ML-r2SCAN + spin-orbit coupling gives SrAlB3O6F2 in P21/c a linear spin-splitting coefficient for holes of 0.0000 eV Å.

ML-r2SCAN + spin-orbit coupling gives Ba2HgWO6 in Fm-3m a linear spin-splitting coefficient for holes of 0.0000 eV Å.

ML-r2SCAN + spin-orbit coupling predicts that CsCaScO3 in P212121 has a linear spin-splitting coefficient for holes of 0.0928 eV Å.

ML-r2SCAN + spin-orbit coupling predicts that BiAsTe3 in Pnma has a linear spin-splitting coefficient for holes of 0.0000 eV Å.

ML-r2SCAN + spin-orbit coupling gives Ag2VNbO6 in P21212 a linear spin-splitting coefficient for holes of 0.1379 eV Å.

ML-r2SCAN + spin-orbit coupling gives CsCa2Cl5 in P21/c a linear spin-splitting coefficient for holes of 0.0000 eV Å.

ML-r2SCAN + spin-orbit coupling predicts that BaNbVO6 in P3 has a linear spin-splitting coefficient for holes of 0.0798 eV Å.

ML-r2SCAN + spin-orbit coupling predicts that Na30Ti2Cr3C36O9 in P-421m has a linear spin-splitting coefficient for holes of 0.0019 eV Å.

ML-r2SCAN + spin-orbit coupling gives RbS3 in P21/c a linear spin-splitting coefficient for holes of 0.0000 eV Å.

ML-r2SCAN + spin-orbit coupling gives Cu2MgIn2S5 in Cm a linear spin-splitting coefficient for holes of 0.0889 eV Å.

ML-r2SCAN + spin-orbit coupling gives Sr4La6Mo5Se10O50 in R-3m a linear spin-splitting coefficient for holes of 0.0000 eV Å.

ML-r2SCAN + spin-orbit coupling predicts that Ca2Bi3Sb3O14 in R-3m has a linear spin-splitting coefficient for holes of 0.0000 eV Å.